# Properties predicted by machine learning for possibly hypothetical materials (not calculations)

formula	symmetry	system	theory	ΔE_f [eV]
Zr7TaAl8Cr	R3m	neutral Cr vacancy, Cr-rich	ML-r2SCAN	1.11
FeO(OH)	Cmc21, no. 36	neutral O monovacancy (VO), O-rich	ML-r²SCAN+U	3.00